ML estimates for materials that may not exist (not calculations)

Calculations on Cu2InAlS4 (space group I-4) with ML-r2SCAN+rVV10, quasi-harmonic to first order yield a mean linear thermal expansion coefficient at room temperature from r2SCAN of 8.2 ×10⁻⁶ K⁻¹.
With ML-r2SCAN meta-GGA, we obtain for intermetallic CaAl₄Ir₂Rh (space group P4/mbm) an average linear thermal expansion coefficient at room temperature of 8.8 ×10⁻⁶ K⁻¹.
With ML-r2SCAN, quasi-harmonic to first order, we obtain for scandium aluminum chromium oxide (ScAl₆CrO₁₂) (space group Cmc2₁) a mean linear thermal expansion coefficient at room temperature from r2SCAN of 3.4 ×10⁻⁶ K⁻¹.
Calculations on europium ruthenium boride (EuRu₄B₄) (space group I4₁/acd) with ML-r2SCAN, quasi-harmonic to first order yield a mean linear thermal expansion coefficient at room temperature from r2SCAN of 6.4 ×10⁻⁶ K⁻¹.